Surrogate-model predictions

HfN(100) [Fm-3m] with a NbTe2(20-1) [C2/m] overlayer
functional: ML-predicted r²SCAN+rVV10
work of separation (WoS): 1.55 J m⁻²